Estimates, from a fitted model

compound | ML-estimated θ_D [K]
MnTiNi2Bi2 is 220
yttrium titanium nickel antimonide (YTi4Ni4Sb5) is 370
NdH2SBO7 is 430
yttrium rhodium germanide (YRhGe3) (space group #65) is 300
cesium nickel selenide (Cs2NiSe2) is 130
Hf0.55Ta0.45 is 160
Fe3CoAs4 is 410
SRu4Sb12 is 260